# Surrogate-model predictions for known or invented materials (not simulated directly)

Formula, Method, Interface dipole [eV]
cubic ZrO2(111) grown on hexagonal LiO(0001), ML-r2SCAN+rVV10, 0.84
monoclinic MnPS3(001) grown on trigonal HfS2(0001), ML-r2SCAN+rVV10, -0.09
P63mc CdSe(11-20) on P63/mmc InGaO3(10-12), ML-r2SCAN+rVV10, -0.67
cubic Lu2Ti2O7(110) grown on cubic KCl(100), ML-r2SCAN+rVV10, 0.50
cubic InAs(100) grown on orthorhombic CoAsS(010), ML-r2SCAN+rVV10, -0.46
rhombohedral ZnSnF6(01-12) grown on monoclinic HfS3(001), ML-r2SCAN+rVV10, 0.11
monoclinic TaON(100) grown on tetragonal BaS3(101), ML-r2SCAN+rVV10, 1.22
P-31m CaSb2O6(10-12) on Pn-3m Cu2O(110), ML-r2SCAN+rVV10, 0.45
tetragonal CuInTe2(110) grown on tetragonal CuInS2(103), ML-r2SCAN+rVV10, -0.55
hexagonal YCuO2(11-20) grown on tetragonal SnO2(101), ML-r2SCAN+rVV10, -1.96
orthorhombic Cs2S(100) grown on monoclinic Sc2Si2O7(110), ML-r2SCAN+rVV10, -1.87
tetragonal NiF2(101) grown on monoclinic Zn3Mo2O9(001), ML-r2SCAN+rVV10, 0.52
tetragonal Ba2ZrO4(001) grown on rhombohedral Sr2NI(10-14), ML-r2SCAN+rVV10, -1.27
P-421m BaSe3(101) on P63/mmc BN(0001), ML-r2SCAN+rVV10, 0.24
tetragonal MgGeP2(110) grown on orthorhombic BaZnOS(010), ML-r2SCAN+rVV10, 0.87
P-3m1 PtSe2(0001) on I-42d CuGaSe2(110), ML-r2SCAN+rVV10, 0.04
cubic YZn(100) grown on orthorhombic Cu2MgSiS4(110), ML-r2SCAN+rVV10, -0.65
cubic Ti2C(100) grown on cubic NaCl(100), ML-r2SCAN+rVV10, 1.52
cubic Mo(100) grown on cubic AgCl(100), ML-r2SCAN+rVV10, -0.54
cubic Ta(111) grown on tetragonal Cu2ZnSnS4(100), ML-r2SCAN+rVV10, -1.14
cubic MgO(100) grown on monoclinic Ag2ZnSiO4(010), ML-r2SCAN+rVV10, -1.00
monoclinic NdS2(010) grown on monoclinic Ga2O3(100), ML-r2SCAN+rVV10, -0.25
trigonal Ba5Ta4O15(0001) grown on orthorhombic Sr2Nb2O7(010), ML-r2SCAN+rVV10, -1.04
cubic LaH2(111) grown on rhombohedral TeO3(0001), ML-r2SCAN+rVV10, -4.30